Machine-learning estimates, not calculations

crystal, theory, work of separation [J/m²]
tetragonal FePt(101)/hexagonal Ti2AlC(0001) interface, ML-predicted r²SCAN+rVV10, 4.76
hexagonal YCu5(10-10)/CrB-type NiB(010) interface, ML-predicted r²SCAN+rVV10, 2.92
CuAu-type NbIr(110)/hexagonal VP(10-10) interface, ML-predicted r²SCAN+rVV10, 4.25
P63/mmc Lu(0001) on Im-3m Na(111), ML-predicted r²SCAN+rVV10, 1.11